Surrogate-model predictions

compound & theory & remark & ideal work of separation [J m-2] \\
\hline
cubic scandium trialuminide (100)/hexagonal PtSb(10-10) interface & ML-predicted r²SCAN+rVV10 & - & 1.6 \\
hexagonal YCu$_5$(10-10)/orthorhombic TcP$_3$(100) interface & ML-predicted r²SCAN+rVV10 & this method failed a lab check: work of separation & 2.6 \\
hexagonal praseodymium(0001)/rhombohedral cadmium chloride (0001) interface & ML-predicted r²SCAN+rVV10 & this method failed a lab check: work of separation & 1.1 \\
Pm-3m NbRh3(100) on Fm-3m NbC(100) & ML-predicted r²SCAN+rVV10 & - & 3.7 \\
cerium(111) deposited on niobium carbide (110) & ML-predicted r²SCAN+rVV10 & this method has passed no lab check, and failed one on pairs that react & 4.1 \\
tetragonal Sr$_4$As$_2$O(001)/cubic RuGe(100) interface & ML-predicted r²SCAN+rVV10 & - & 2 \\
NiAl(110) on Nb2O5(100) (B-type pentoxide structure) & ML-predicted r²SCAN+rVV10 & this method failed a lab check: a work of adhesion's change between two substrates & 1 \\
tetragonal dihafnium silicide (001)/tetragonal TaMoN(001) interface & ML-predicted r²SCAN+rVV10 & - & 2.9 \\
Mn5Si3-type Y$_5$Si$_3$(10-10)/tetragonal lanthanum copper oxyselenide (100) interface & ML-predicted r²SCAN+rVV10 & this method failed a lab check: work of separation & 1.8 \\
hexagonal beryllium(0001)/cubic lead telluride (100) interface & ML-predicted r²SCAN+rVV10 & this method failed a lab check: work of separation & 0.7 \\
WC-type zirconium monotelluride (10-10)/tetragonal titanium aluminide (001) interface & ML-predicted r²SCAN+rVV10 & - & 2.3 \\
cubic iridium(111)/cubic aluminum phosphide (110) interface & ML-predicted r²SCAN+rVV10 & this method failed a lab check: work of separation & 3.2 \\
cubic Co$_2$MnGa(100)/cubic rubidium germanium iodide (100) interface & ML-predicted r²SCAN+rVV10 & this method failed a lab check: work of separation & 1.6 \\
P63/mmc Zr2InN(0001) on Cmcm FeAl6(100) & ML-predicted r²SCAN+rVV10 & - & 3.3 \\
lithium(110) deposited on tungsten trioxide (010) & ML-predicted r²SCAN+rVV10 & this method failed a lab check: a work of adhesion's change between two substrates & 2.7 \\
fcc lead(111)/hexagonal zirconium diboride (10-11) interface & ML-predicted r²SCAN+rVV10 & - & 1.7 \\
Fm-3m ZrB12(100) on C2/m TaSb2(20-1) & ML-predicted r²SCAN+rVV10 & - & 1.8 \\
Fd-3m LuRh2(100) on Pm-3m VIr3(100) & ML-predicted r²SCAN+rVV10 & - & 5.3 \\
silicon carbide (110) (F-43m)/cubic cesium tellurium chloride (110) interface & ML-predicted r²SCAN+rVV10 & - & 0.7 \\
hexagonal nickel arsenide (10-11)/rhombohedral LiPb(10-11) interface & ML-predicted r²SCAN+rVV10 & - & 1.8 \\
hexagonal LaGa$_2$(10-11)/tetragonal tin(110) interface & ML-predicted r²SCAN+rVV10 & - & 1.8 \\
Fm-3m VN(100) on Cmc21 MoP2(111) & ML-predicted r²SCAN+rVV10 & - & 1.7 \\
cubic SrPd$_2$(100)/mullite-type Bi$_2$Al$_4$O$_9$(100) interface & ML-predicted r²SCAN+rVV10 & this method failed a lab check: work of separation & 2.2 \\
cubic strontium sulfide (100)/hexagonal lanthanum fluoride selenide (0001) interface & ML-predicted r²SCAN+rVV10 & - & 0.7 \\